Estimates for ideal, clean interfaces

ML-estimated r2SCAN+rVV10 gives R-3m NaTlO2(10-14) on I4/mcm BaTe2(112) a work of separation of 0.7 J/m².

ML-estimated r2SCAN+rVV10 predicts that an Im-3m Mo(110)/Imma BaAg2(011) stack has a work of separation of 1.9 J/m².

ML-estimated r2SCAN+rVV10 gives Pm-3m FeNi3(110) on P63/mmc Cr2AlC(10-10) a work of separation of 2.7 J/m².

ML-estimated r2SCAN+rVV10 gives a Pnma LaCrO3(001)/F-43m GaAs(110) stack a work of separation of 1.6 J/m².

ML-estimated r2SCAN+rVV10 predicts that the Na(110)/KBr(001) interface (remark: this method failed a lab check: a work of adhesion's change between two substrates) has a work of separation of 0.2 J/m².

ML-estimated r2SCAN+rVV10 predicts that Pd(111) on Ni2B(101) (CuAl2 structure) (remark: this method has passed no lab check, and failed one on pairs that react) has a work of separation of 4.1 J/m².

ML-estimated r2SCAN+rVV10 predicts that Pm-3m TiRu(110) on Fd-3m ZnCr2O4(110) (remark: this method failed a lab check: work of separation) has a work of separation of 2.7 J/m².

ML-estimated r2SCAN+rVV10 gives the W(110)/TaSi2(0001) interface (remark: this method has passed no lab check, and failed one on pairs that react) a work of separation of 5.1 J/m².

ML-estimated r2SCAN+rVV10 gives an Im-3m Ta(100)/Cmce FeSi2(110) stack (remark: this method failed a lab check: work of separation) a work of separation of 4.5 J/m².

ML-estimated r2SCAN+rVV10 gives a Fm-3m Cu(110)/Cmcm NiB(010) stack a work of separation of 2.9 J/m².

ML-estimated r2SCAN+rVV10 predicts that an I41/amd Zr9S2(001)/I41md NbP(001) stack has a work of separation of 4.2 J/m².

ML-estimated r2SCAN+rVV10 gives a Pnnm CuSe2(010)/Cmc21 WP2(021) stack a work of separation of 0.5 J/m².

ML-estimated r2SCAN+rVV10 gives a P42/mnm V8N(100)/Pnma GdAlO3(001) stack (remark: this method failed a lab check: work of separation) a work of separation of 2.7 J/m².

ML-estimated r2SCAN+rVV10 predicts that a R-3m Bi3Se4(0001)/Fm-3m TaN(100) stack has a work of separation of 1.3 J/m².

ML-estimated r2SCAN+rVV10 predicts that F-43m ZnSe(110) on Fd-3m ZnAl2S4(110) has a work of separation of 0.5 J/m².

ML-estimated r2SCAN+rVV10 predicts that an I4/mmm Hf3Te2(001)/Pnma Pd3B(001) stack has a work of separation of 1 J/m².